Surrogate-model predictions

We ran ML-HSE06 on a Mn_i interstitial beside a Zn_La substitution in rhombohedral LaAlO3 and found that its defect-pair binding energy for Zn_La(-1) + Mn_i(+4) → Zn_La–Mn_i(+3) is 2.18 eV.

When a complex of the In vacancy and interstitial Na in bixbyite In2O3 is calculated with ML-predicted HSE06, the charge-conserving binding energy for v_In(0) + Na_i(+1) → v_In–Na_i(+1) is 0.83 eV.